Estimated by a model fitted to DFT

| Formula | Symmetry | Case | Functional | Remark | Result |
|---|---|---|---|---|---|
| HfO2 | Pca21 | Te on O's site next to a vacancy of O | estimated DFT-HSE06 | - | pair binding energy for Te_O^0 + V_O^0 -> (Te_O-V_O)^0 (positive if bound) 0.91 eV |
| 4H-carborundum | P63mc | diffusion of carbon-site gold via carbon vacancies, 1+ charge state | estimated DFT-HSE06 | - | migration barrier 4.21 eV |
| α-aluminum(III) oxide | - | Ni_Al-O_i pair | ML-predicted DFT-HSE06 | - | pair binding energy for Ni_Al^+ + O_i^+ -> (Ni_Al-O_i)^2+ (positive if bound) 0.37 eV |
| gallium monoarsenide | - | Zr_Ga-V_As pair | estimated DFT-HSE06 | - | pair binding energy for neutral pair from neutral constituents (positive if bound) 1.63 eV |
| monoclinic ZrO2 | P21/c | Fe on Zr's site next to W on Zr's site | ML-estimated DFT-HSE06 | - | pair binding energy for Fermi energy at the conduction band edge (positive if bound) -0.25 eV |
| aluminium arsenide | - | lithium interstitial complexed with a vanadium interstitial | surrogate DFT-HSE06 | shallow levels aren't counted | triple donor level (3+/2+) above E_v 0.29 eV |
| quartz (silicon(IV) oxide) | P3221 | P_Si-Y_Si pair | ML-estimated DFT-HSE06 | shallow levels aren't counted | transition level (0/2-) above E_v 6.66 eV |
| zinc telluride | - | Nb_Zn-F_i pair | ML-estimated DFT-HSE06 | shallow levels aren't counted | double acceptor level (-/2-) above E_v 2.19 eV |